BaSiB$_{2}$S$_{6}$ [#122], As$_{\mathrm{Si}}$ / ML-DD-RSH-CAM (remark: further charges may be stable) / E(0/-1) - E$_{VBM}$: 2.42 eV
Na3Ag3P2Se6S2 [P63/mmc], Na vacancy / ML-HSE06 (remark: further charges may be stable) / E(0/-1) - E$_{VBM}$: 0.16 eV
TaRuSb [#216], Ir$_{\mathrm{Sb}}$ / ML-HSE06 (remark: further charges may be stable) / E(0/-1) - E$_{VBM}$: 0.65 eV
BeSiAsP [#24], Li$_{\mathrm{Be}}$ / ML-DD-RSH-CAM (remark: further charges may be stable) / E(0/-1) - E$_{VBM}$: 0.05 eV
silver indium oxide (AgInO$_{2}$) [#166], Mn$_{\mathrm{In}}$ / ML-DD-RSH-CAM (remark: further charges may be stable) / E(0/-1) - E$_{VBM}$: 1.59 eV
BaRh$_{2}$Ge$_{4}$Te$_{6}$ [#61], N$_{\mathrm{Te}}$ / ML-HSE06 (remark: further charges may be stable) / E(0/-1) - E$_{VBM}$: 0.07 eV
Ba$_{2}$Ca$_{2}$BiSbS [#107], V$_{\mathrm{S}}$ / ML-HSE06 (remark: further charges may be stable) / E(0/-1) - E$_{VBM}$: 1.37 eV
LaZn4CoSbTeS4 [Pm], Zn on La's site / ML-r²SCAN+rVV10 with HSE06 band edges (remark: further charges may be stable) / E(0/-1) - E$_{VBM}$: 0.14 eV
lanthanum oxysulfate (La$_{2}$O$_{2}$(SO$_{4}$)) [#15], Co$_{\mathrm{O}}$ / ML-DD-RSH-CAM (remark: further charges may be stable) / E(0/-1) - E$_{VBM}$: 5.64 eV
Cu$_{2}$ScGaO$_{4}$ [#164], H$_{\mathrm{i}}$ / ML-HSE06 (remark: further charges may be stable) / E(0/-1) - E$_{VBM}$: 2.08 eV
NaAsTi5O9 [P21/c], Na vacancy / ML-DD-RSH-CAM (remark: further charges may be stable) / E(0/-1) - E$_{VBM}$: 0.48 eV
SrYF$_{5}$ [#15], Li$_{\mathrm{Sr}}$ / ML-r²SCAN with HSE06 band edges (remark: further charges may be stable) / E(0/-1) - E$_{VBM}$: 2.46 eV